Estimates, from a fitted model

Each compound, then its ML-estimated elastic modulus E [GPa]
Ti₀.₈Zr₀.₂B₂ 555
CeB4H2BrO8 111
Pr₂Ge₂O₇ 140
Ba₂Sm₂Ge₃ 66
AlB₀.₈₅C₀.₁₅Mo 332
BaFe2SN2 99
Ti₃AlOAs 203
PrB₅VO₁₁ 140
cubic Ca₂AlSbO₆ (Fm-3m, cubic) 268
Zr0.19Ti0.81B2 555
Al₀.₇₃Fe₀.₉₀₆Co₀.₀₂₈Si₀.₃₃₆ 259
Ca₀.₄₄La₁.₅₆NiO₄ 175
AlGe₃ 94
TiSn2 138
SrCeAgSe3 63